Approximate values from a learned model for real and hypothetical materials (not first-principles results):

When Ba3Al2N4 (Pnna) is calculated with ML-r²SCAN, the static ε_r is 26.

We ran ML-r2SCAN+U and HSE06 on Fe2Al2Sb2O9 (P-1) and found that its static ε_r is 13.